# Neural-network predictions (not simulated directly)

Compound, Space group, Functional, Universal anisotropy index
Ga2SbTe4, P4/nnc, ML-r²SCAN+rVV10, 0.43